# ML estimates (not calculations)

Sc2RaO4 [Pnma] by ML-r2SCAN0 → ε∞ 3.95
amorphous Fe79Mo15La6 by ML-r²SCAN (remark: a learned potential made the glass) → material density 7.90 g/cm^3